# Learned estimates of DFT results for materials that may not exist

ML-r2SCAN predicts that AgCuIn2S4 in I-4, #82 has an electronic permittivity of 8.1.
ML-HSE06 predicts that a (10-10) slab of cesium magnesium tribromide (CsMgBr3) in P63/mmc, #194 (from the bulk band edges) has an ionization energy of 6.44 eV.
ML-r2SCAN+U predicts that Y6Al2V7PtO27 in P3 has an energy of formation of -3.04 eV/atom.
ML-r2SCAN predicts that LiSbP2O7 in C2, #5 has an energy of formation of -2.15 eV/atom.
an ML model of a dielectric-dependent hybrid+SOC predicts that β-(Al0.125Ga0.875)2O3/β-Al0.5In0.5GaO3 (substrate: β-Al0.25In0.25Ga1.5O3(010)) (remark: this method failed a lab check) has a hole barrier from the first layer into the second of -0.15 eV.
an ML model of a dielectric-dependent hybrid+SOC predicts that PbTiO3/AgNbO3 on Sr0.5Ca0.5HfO3(001) (remark: this method failed a lab check) has a hole barrier from the first layer into the second of 0.27 eV.
ML-r2SCAN predicts that the (110) surface of In3GaN4 in Pmn21 has an adsorption energy of F by r2SCAN of 0.06 eV.
ML-r2SCAN+rVV10 predicts that the MAX-phase Zr2InN(0001)/cubic GaSb(100) interface (remark: this method failed a lab check) has a work of separation of 3.02 J/m².